Estimates, from a fitted model

For each compound: ML-estimated band gap [electron-volts]; ML-estimated highest phonon frequency [cm⁻¹]; ML-estimated static dielectric constant; ML-estimated thermal conductivity [W/mK]; ML-estimated high-frequency permittivity
Cr0.6Mn0.6Fe0.588Au0.012Co0.6Ni0.6O4: 1.42 680 14.4 4.11 5.8
Nd2.69Pr0.31WCl3O6: 3.53 770 17.8 1.35 4.36
BSb0.05N0.95: 4.16 1400 6.7 61 4.23
Ba2P2SeO4: 2.67 1000 10.7 1.72 3.89
Br7ErSr2: 5.21 190 7.8 0.62 3.27
Cs0.25K0.75LaTe2: 2.49 150 11.2 1.30 5.7
Cs3AlZn2Cl10: 6.31 440 5.8 0.51 2.60
SrSc2Ti3O10: 3.25 830 70 2.01 5.1
NaNdO2: 5.09 450 16.1 3.61 3.56
Mn0.5Pd1.5SiO4: 2.30 970 7.5 4.03 4.25
OPdSe (space group Pbca): 0.92 550 13.5 11.6 11.1
Au7ClGeS5: 1.66 420 11.6 0.67 7.1
Ba2SrWO6: 3.65 820 23.1 1.56 4.07
AsInS4 (space group I-4): 2.76 420 9.8 2.08 5.6
BaNd(IO3)5: 4.15 800 10.8 1.00 3.85
Sr2Bi1.9Al0.1O5: 3.16 690 20.8 1.42 4.50
C3.95B0.05H6S4: 2.15 3200 5.4 2.81 4.07
Zn0.2Hg0.8S: 1.10 330 17.7 0.89 7.8
Li0.6Na1.4PdF4: 2.83 580 5.9 1.80 2.20
HfS0.7Se1.3: 1.40 300 29.2 5.2 8.2
Lu0.6Tb0.4PO4: 8.15 1100 8.4 6.4 3.07
Zn0.09TeGe0.91: 0.68 170 85 1.28 35.1
Bi2GdO4Cl0.98Br0.02: 2.37 530 20.9 1.91 5.2
Tl2S3: 1.67 390 23.8 0.74 7.7